Neither calculated nor measured, every value below is a machine-learned model's estimate of what the named method would find. Some random noise has been added.

ML-estimated r²SCAN puts the interface segregation energy (referenced to the dopant inside the semiconductor, negative if the best interface site attracts it) for the Mo_i defect at the interface between Mo3Ga and Si(110) (remark: an idealized interface) at about -3.0 eV.
We report the ML-estimated r²SCAN segregation energy (best interface site versus semiconductor bulk, negative values favour pile-up) for a single Hf interstitial where Mo meets Ge(111) (remark: an idealized interface) as -3.0 eV.
Q: What is the ML-estimated r²SCAN segregation energy per dopant atom for B on the Si sublattice sitting between the HfH2 (relaxed from COD 2310961) film and the Si(111) surface (remark: an idealized interface)? A: about -0.5 eV.
The ML-estimated r²SCAN result for the best-site segregation energy (interface minus semiconductor interior) of an interface between TaMoN and Ge(100) containing a single Mn interstitial (remark: an idealized interface) is -3.5 eV.
Note that the ML-estimated r²SCAN segregation energy (negative when the best interface site is more stable than a site inside the semiconductor) for an interstitial B atom where Cr meets Si(111) (remark: an idealized interface) is about -3.2 eV.
With ML-estimated r²SCAN, the segregation energy per atom (most stable interface position minus a position inside the semiconductor) for the ZrSi/Si(110) interface with substitutional S (remark: an idealized interface) is -2.6 eV.
